Estimated by a model fitted to DFT

Crystal, Theory, Remark, Result
orthorhombic GeAsSe(001) grown on orthorhombic MgSiN2(010), surrogate r²SCAN+rVV10, -, work of separation (WoS) 0.52 J/m2
orthorhombic NiGe(011) grown on cubic SrS(100), surrogate r²SCAN+rVV10, this method failed a lab check: work of separation, work of separation (WoS) 0.64 J/m2
cubic SrHg(100) grown on trigonal Ta2C(0001), surrogate r²SCAN+rVV10, -, work of separation (WoS) 2.52 J/m2
rock-salt InTe(111) grown on 1:2 ordered perovskite Ba3MgNb2O9(0001), surrogate r²SCAN+rVV10, this method failed a lab check: work of separation, work of separation (WoS) 0.92 J/m2
Ce(001) on top of NbO(110) (niobium monoxide type), surrogate r²SCAN+rVV10, "this method has passed no lab check, and failed one on pairs that react", interfacial cleavage energy 3.38 J/m2
trigonal HfS2(0001) grown on orthorhombic Rb2PtS2(011), surrogate r²SCAN+rVV10, -, work of separation (WoS) 0.45 J/m2
cubic BaZrO3(100) grown on orthorhombic KAuO2(010), surrogate r²SCAN+rVV10, -, work of separation (WoS) 0.54 J/m2
cubic Yb(100) grown on orthorhombic CaH2(011), surrogate r²SCAN+rVV10, this method failed a lab check: work of separation, work of separation (WoS) 1.09 J/m2